cesium silver yttrium fluoride (CsAgY$_{2}$F$_{8}$) [#11], (102) face by ML-r2SCAN meta-GGA → γ$_{surf}$ 0.42 J m-2
rhodium tantalum silicide (Rh$_{2}$TaSi) [#150] by ML-r2SCAN meta-GGA → shear modulus of elasticity 78 GPa
CdZn$_{11}$Te$_{12}$O$_{48}$ [#5] by ML-r²SCANh → enthalpy of formation -1.22 eV per atom
Ba$_{3}$V(AsO$_{3}$)$_{3}$ [#61] by ML-r²SCAN+U → electron effective mass 23.4 m_e
double-layer V$_{2}$GaS$_{2}$ by ML-r²SCAN+rVV10 (remark: this method failed a lab check) → W$_{sep}$ 0.404 J m-2
crystalline Zr$_{3}$AlC$_{4}$ on an amorphous HfO$_{2}$ substrate by ML-r2SCAN meta-GGA (remark: a learned potential made the glass; this method failed a lab check) → eWF 3.47 eV
Cs$_{3}$BAs$_{2}$ [#72], (010) face by ML-r²SCAN+rVV10 → γ$_{surf}$ 0.19 J m-2
interface of GaAs with Al$_{0.8125}$Ga$_{0.1875}$As$_{0.25}$Sb$_{0.75}$ on a (001) InP substrate by ML-HSE06 + SOC (remark: this method failed a lab check) → CBO (second layer relative to the first layer) 0.68 eV
Zr4AgPbWO14 [P1] by ML-r2SCAN meta-GGA → hole effective mass 6.1 m_e
Cu(111)–monolayer WSSe (Se side down) interface by ML-r²SCAN+rVV10 with HSE06 band edges (remark: this method failed a lab check) → electron Schottky barrier 0.80 eV
P-4m2 AlInP2(112) [zincblende (110)] on F-43m InAs(110) by ML-r²SCAN+rVV10 (remark: this method failed a lab check) → ideal work of separation 1.17 J m-2
amorphous In$_{0.6}$Ti$_{0.4}$O$_{1.7}$ on a GaN substrate by ML-r²SCAN with hybrid band edges (remark: a learned potential made the glass; this method failed a lab check) → CBO (insulator relative to the semiconductor) -0.28 eV
amorphous silicon barium phosphorus oxide (Ba/(Si+Ba+P) = 0.13, P/(Si+Ba+P) = 0.12) by ML-r²SCAN+rVV10 (remark: a learned potential made the glass) → E$_{form}$ -2.95 eV per atom
crystalline Ag3Zr on amorphous ZrO2 with 7 O/nm² between them by ML-r2SCAN meta-GGA (remark: a learned potential made the glass; this method failed a lab check) → eWF 4.18 eV
LaAg6Zn2 [P4/mmm] by ML-r2SCAN meta-GGA → plasma energy 5.27 eV
amorphous tellurium lutetium oxide (Lu/(Te+Lu) = 0.49) by ML-r²SCAN+rVV10 (remark: a learned potential made the glass) → density 6.95 g/cc